Estimates for ideal, clean interfaces

crystal, functional, remark, result
P6_3/mmc BaAgSb (0001) covered by P-3m1 titanium diselenide (0001), surrogate r2SCAN+rVV10, this method failed a lab check: work of separation, ideal work of separation (W_sep) 0.8 J m-2
P-3m1 tantalum hemicarbide (10-10) covered by Pmmn Cu3Al (001), surrogate r2SCAN+rVV10, -, ideal work of separation (W_sep) 4.2 J m-2
tantalum nitride (110) (rock salt type)–Al3Sc (111) interface, surrogate r2SCAN+rVV10, "this method has passed no lab check, and failed one on pairs that react", separation work 3.3 J m-2
Fm-3m lead selenide (110) covered by Imm2 Cu2SnTe3 (121), surrogate r2SCAN+rVV10, this method failed a lab check: work of separation, ideal work of separation (W_sep) 0.5 J m-2
Im-3 iridium triphosphide (110) covered by I-42d copper indium sulfide (110), surrogate r2SCAN+rVV10, -, ideal work of separation (W_sep) 1.5 J m-2
Pm-3m VTc(110) on Pn-3m Cu2O(110), surrogate r2SCAN+rVV10, this method failed a lab check: work of separation, ideal work of separation (W_sep) 2.9 J m-2
P2_13 cobalt monosilicide (111) covered by P6_3/mmc zinc (10-10), surrogate r2SCAN+rVV10, -, ideal work of separation (W_sep) 2.8 J m-2
R-3 zinc metagermanate (0001) covered by P6_3/mmc palladium monotelluride (10-10), surrogate r2SCAN+rVV10, this method failed a lab check: work of separation, ideal work of separation (W_sep) 0.4 J m-2
P-3m1 magnesium antimonide (0001) covered by I4_1/amd hafnium silicate (100), surrogate r2SCAN+rVV10, -, ideal work of separation (W_sep) 0.8 J m-2
Pmn2_1 Cu2HgSiSe4 (010) covered by P2/c gadolinium tantalate (010), surrogate r2SCAN+rVV10, -, ideal work of separation (W_sep) 0.3 J m-2
Im-3m niobium (110) covered by P4_2/mnm CoGa3 (100), surrogate r2SCAN+rVV10, -, ideal work of separation (W_sep) 3.7 J m-2
P6_322 barium aluminate (10-10) covered by P2_12_12_1 germanium difluoride (101), surrogate r2SCAN+rVV10, -, ideal work of separation (W_sep) 1.2 J m-2